Estimated by a model fitted to DFT

a film of Cmcm ScSi(010) on Pm-3m TbHg(100) was studied in ML-estimated r²SCAN+rVV10, where its W_sep equals 2.2 J/m2.
Within ML-estimated r²SCAN+rVV10, a film of Pm-3m FeRh(110) on I-42d AgAlS2(110) (remark: this method failed a lab check: work of separation) is found to have a W_sep of 1.56 J/m2.
a film of Cmcm BaPdS2(010) on R-3m KErTe2(10-11) was studied in ML-estimated r²SCAN+rVV10, where its W_sep equals 0.45 J/m2.
a film of Pnma Ir2Si(001) on R-3c InF3(10-14) was studied in ML-estimated r²SCAN+rVV10 (remark: this method failed a lab check: work of separation), where its W_sep equals 1.47 J/m2.
Within ML-estimated r²SCAN+rVV10, a film of P6_3mc GaN(10-10) on P2/c InNbO4(010) is found to have a W_sep of 2.03 J/m2.
Within ML-estimated r²SCAN+rVV10, Fm-3m NaBr(110) on Pnma BaBr2(100) is found to have a W_sep of 0.25 J/m2.
a film of P4/mmm FeNi(001) on P6_3/mmc Er(10-11) was studied in ML-estimated r²SCAN+rVV10, where its W_sep equals 3.51 J/m2.
a film of P6_3/mmc Be(0001) on Pnma ZrPtGe(100) was studied in ML-estimated r²SCAN+rVV10, where its W_sep equals 3.47 J/m2.